Values estimated by a neural network for known or invented materials.

Calculations on monoclinic MnTi7O16 in P21/m with ML-DFT-HSE06 yield an ion-clamped dielectric constant of 5.59.